Q: What does ML-r2SCAN give for a V_Nb⁰ center in Nb₂AuSn (I4/mmm) (in the niobium-rich limit)?
A: The formation energy is 1.43 eV.

Q: What does ML-HSE06 give for a V_Se⁰ center in GdAgSe₂ (I4₁md) (in the selenium-rich limit)?
A: The formation energy is 2.74 eV.